Surrogate-model predictions

orthorhombic V3B4(001)/hexagonal Ti(10-11) interface by estimated r²SCAN+rVV10 → work of separation per unit area 5.3 J m⁻²
orthorhombic AlGaN2(010) [wurtzite (10-10)]/tetragonal CsAuCl3(112) interface by estimated r²SCAN+rVV10 → work of separation per unit area 0.5 J m⁻²